Approximate values: calculated results with some random noise added.

Note on the Cu(N) alloy at 500 K: Gibbs energy of GB segregation with approximate r2SCAN meta-GGA is about -0.80 eV.
Turning to Pd in Ta at 600 K, the approximate r2SCAN meta-GGA Gibbs energy of GB segregation amounts to about -0.23 eV.
Question: For Sc in Ni at 850 K, what is the Gibbs energy of GB segregation in approximate r2SCAN meta-GGA? Answer: about -0.6 eV.
This section concerns Zr in Ti at 550 K, whose Gibbs energy of GB segregation in approximate r2SCAN meta-GGA is -0.16 eV.
In the case of the Ti(B) alloy at 800 K, the Gibbs energy of GB segregation from approximate r2SCAN meta-GGA is about -0.16 eV.
Question: For Re in Ru at 800 K, what is the Gibbs energy of GB segregation in approximate r2SCAN meta-GGA? Answer: -0.08 eV.
This section concerns the W(Pd) alloy at 400 K, whose Gibbs energy of GB segregation in approximate r2SCAN meta-GGA is about -1.20 eV.
For the Rh(P) alloy at 800 K, the Gibbs energy of GB segregation at the approximate r2SCAN meta-GGA level of theory is about -1.58 eV.
